K$_{0.2}$Na$_{1.8}$Mg$_2$C$_6$S$_6$N$_6$O$_3$ (P6$_3$cm) exhibits an ML-estimated mean atomic volume of 23.3 Å³ per atom.

So the ML-estimated highest phonon frequency of cerium manganese nickel oxide (Ce$_2$MnNiO$_6$) is 632 cm⁻¹.

Reminder to self: ML-estimated E_g of CsSnHBr$_2$ = 1.76 eV.

Keep in mind that the ML-estimated thermal conductivity of CaF$_{13}$HSb$_2$ is 1.2 W/mK.

At 300 K, Ca$_{2.99}$Mg$_{0.01}$Fe$_{1.96}$Ga$_{0.04}$Si$_3$O$_{12}$ has an ML-estimated bulk modulus B of 170 GPa.

Re: ML-estimated band gap of Sn$_{0.17}$Ge$_{0.83}$Sb$_6$Te$_{10}$
It's 0.59 eV.

The ML-estimated melting point associated with Cs2Sn3I6PtCl6 is 510 K.

By comparison, the ML-estimated high-frequency dielectric constant of rubidium selenide (RbSe) is 2.6.

Similarly, the ML-estimated Debye temperature of the Ni-Rh compound Ni$_{13}$Rh is 396 K.

OK so the Ir-Mo compound Ir$_{0.84}$Mo$_{0.16}$ (space group Fm$\bar{3}$m) has an ML-estimated thermal conductivity κ of 125 W/m·K.

N$_{0.1}$B$_{0.9}$; ML-estimated ε_0; 8.1

Caption: cesium hafnium tungsten oxide (CsHf$_{1.16}$W$_{0.84}$O$_6$) unit cell. ML-estimated band-gap energy: 3.83 eV.